A machine-learned model estimated all of the following values to approximate the stated functional; they are not calculations or measurements. Some random noise has been added.

The ML-estimated r2SCAN+rVV10 relaxed separation work (lower of the values for leaving the impurity on the film or on the substrate) for the W(110)/TiSi-ended Ti5Si3(10-11) (Mn5Si3 structure) junction incorporating 0.56 ML of H (remark: this method has passed no lab check, and failed one on pairs that react) is 3.30 J/m².
Using ML-estimated r2SCAN+rVV10, we find that the relaxed separation work for corundum-type Al2O3(11-20) coated with Ni(001), with O at 9.8 atoms per nm² at the boundary (remark: this method failed a lab check: a work of adhesion's change between two substrates) is about 1.8 J/m².
In this work, the work of separation (relaxed separated slabs minus the joined interface, per unit area, with the impurity on its preferred side) for an interface holding 4.4 atoms of H per square nanometre between Zn(0001) and Ta2C(01-12) (anti-CdI2 structure) (remark: not checked against measurements) at the ML-estimated r2SCAN level is 2.09 J/m2.
Our ML-estimated r2SCAN estimate of the relaxed separation work (lower of the values for leaving the impurity on the film or on the substrate) for Sn(100) in contact with ZrN(001) (rock salt structure) across an interface containing O at a coverage of 1.00 ML (remark: not checked against measurements) is about 0.10 J/m2.
The value we adopt for the ML-estimated r2SCAN+rVV10 work of adhesion (energy per area to part the interface into relaxed surfaces, leaving the impurity where the energy is lower) of the CuPd(110)/GeO2(110) (rutile structure) interface with 1.9 S atoms per square nanometre (remark: this method failed a lab check: a work of adhesion's change between two substrates) is 1.09 J/m2.
We consider Co(0001) on TiO2(101) (rutile structure) with 1.3e15 H atoms per square centimetre where the two meet (remark: not checked against measurements), for which the ML-estimated r2SCAN interfacial work of separation is 0.05 J/m².
The relaxed adhesion energy (work per area to split the interface, minimized over which surface keeps the impurity) for NiAl(110) on Co2Si-type Ni2Si(210) with F at 6.4 atoms per nm² where the two meet (remark: this method has passed no lab check, and failed one on pairs that react), according to ML-estimated r2SCAN+rVV10, is 0.80 J/m².
The entry for α-cristobalite-type SiO2(111) covered first with F at a dose of 1.2e15 cm^-2 and then with Ag(111) (remark: not checked against measurements) records the ML-estimated r2SCAN work of separation (relaxed separated slabs minus the joined interface, per unit area, with the impurity on its preferred side) as 0.73 J/m2.
For the relaxed work of separation (impurity left on the energetically preferred surface) for Cu(111) on NiGe(210) (MnP structure) with Mn at 0.58 monolayer coverage where the two meet (remark: not checked against measurements), the ML-estimated r2SCAN value is about 2.78 J/m².
For reference, the ML-estimated r2SCAN relaxed separation work (lower of the values for leaving the impurity on the film or on the substrate) for Rh(111) on corundum-type Al2O3(0001) with 2/3 ML of N where the two meet (remark: not checked against measurements) is about 0.6 J/m2.
Modelling a film of Sb(0001) on KCl(001) (rock salt structure) with H impurities at 2.6e14 cm⁻² at the interface (remark: this method failed a lab check: a work of adhesion's change between two substrates) with ML-estimated r2SCAN+rVV10, one finds that the interfacial work of separation is 0.2 J/m².
Q: What is the ML-estimated r2SCAN+rVV10 work of adhesion (energy per area to part the interface into relaxed surfaces, leaving the impurity where the energy is lower) for a film of Sc(0001) on B-ended aluminium diboride-type ZrB2(0001) with B impurities at 1.3e15 cm⁻² at the interface (remark: this method has passed no lab check, and failed one on pairs that react)? A: about 4.70 J/m².
